* Cu$_2$F$_8$Nb (P$\bar{3}$m1): ML-r²SCAN+U absorption of a small sphere in water (400 to 700 nm) 2.87 μm²/μm³